monoclinic FeMoO4F in P21/c, No. 14, antisite O on the F sublattice (O_F), in the growth limit that most favours this defect by ML-r2SCAN with HSE06 band edges (remark: further charges may be stable) -> formation energy with Fermi level at valence band top (charge +2) -0.53 eV
tetragonal VCrIr2 in P4/mmm, No. 123 by ML-r2SCAN -> Young's modulus 375 GPa
Sr(111) on CaO(001) (rock salt structure) by ML-r2SCAN+rVV10 -> spacing 2.97 Å
orthorhombic Y9Ga12Ni9Sn5Au3 in Amm2, No. 38 by ML-r2SCAN -> elastic constant (C44) 54.1 GPa
RbCoCl3 in Pm-3m by ML-HSE06 -> refractive index 1.78
tetragonal LaCo2Ti2 in I4/mmm, No. 139 by ML-r2SCAN -> widest phonon gap 8 cm-1
monoclinic O13Sn2 in C2/m, No. 12 by ML-r2SCAN+rVV10 -> cohesive energy 3.55 eV/atom
cubic lanthanum gallium garnet in Ia-3d, No. 230 by ML-r2SCAN shifted to the HSE06 gap -> estimated onset above band gap 0.083 eV